crystalline VN on amorphous ZrO2 by ML-r2SCAN (remark: a learned potential made the glass) -> unrelaxed Wad 1.98 J/m^2
crystalline W3Zn on amorphous HfO2 by ML-r2SCAN (remark: a learned potential made the glass) -> unrelaxed Wad 2.78 J/m^2
Sn3Tc on amorphous ZrO2 by ML-r2SCAN (remark: a learned potential made the glass) -> unrelaxed Wad 0.42 J/m^2
CoPt–amorphous HfO2 interface by ML-r2SCAN (remark: a learned potential made the glass) -> unrelaxed Wad 1.79 J/m^2
CoSc–amorphous HfO2 interface by ML-r2SCAN (remark: a learned potential made the glass) -> unrelaxed Wad 3.63 J/m^2
PdAu–amorphous ZrO2 interface by ML-r2SCAN (remark: a learned potential made the glass) -> unrelaxed Wad 0.84 J/m^2
MoSi3–amorphous HfO2 interface, interfacial oxygen 2 nm⁻² by ML-r2SCAN (remark: a learned potential made the glass) -> unrelaxed Wad 2.46 J/m^2
crystalline Zr3NbC4 on amorphous HfSiO4 by ML-r2SCAN (remark: a learned potential made the glass) -> unrelaxed Wad 1.20 J/m^2
LuCd on amorphous HfO2 by ML-r2SCAN (remark: a learned potential made the glass) -> unrelaxed Wad 3.19 J/m^2
largely disordered SrZr–amorphous HfSiO4 interface by ML-r2SCAN (remark: a learned potential made the glass) -> unrelaxed Wad 3.07 J/m^2
In3Ti–amorphous HfO2 interface by ML-r2SCAN (remark: a learned potential made the glass) -> unrelaxed Wad 0.99 J/m^2
Nb3W on amorphous HfO2 with 7 O/nm² between them by ML-r2SCAN (remark: a learned potential made the glass) -> unrelaxed Wad 3.28 J/m^2
largely disordered Al3Ru–amorphous HfSiO4 interface by ML-r2SCAN (remark: a learned potential made the glass) -> unrelaxed Wad 1.61 J/m^2
AgMn–amorphous Al2O3 interface by ML-r2SCAN (remark: a learned potential made the glass) -> unrelaxed Wad 0.48 J/m^2
largely disordered LuNb on amorphous HfO2 by ML-r2SCAN (remark: a learned potential made the glass) -> unrelaxed Wad 4.28 J/m^2
Si3Pt on amorphous HfO2 by ML-r2SCAN (remark: a learned potential made the glass) -> unrelaxed Wad 2.25 J/m^2